Surrogate-model predictions

Task: estimate the surrogate hybrid DFT (HSE06) result for an antimony–vacancy defect pair (Sb_C–Vac_C) in 4H-CSi.
Answer: binding energy for Sb_C (q = +1) + Vac_C (q = -2) → (Sb_C-Vac_C) (q = -1) (energy cost of separating the pair) 2.81 eV